{"formula": "amorphous Al29.2Si13.1O32.9N24.8", "xc": "ML-r2SCAN+rVV10", "remark": "a learned potential made the glass", "tensile modulus [GPa]": 184}
{"formula": "amorphous Te-Mg-Sb (19 at.% Mg and 11 at.% Sb, balance Te)", "xc": "ML-r2SCAN+rVV10", "remark": "a learned potential made the glass", "tensile modulus [GPa]": 24.6}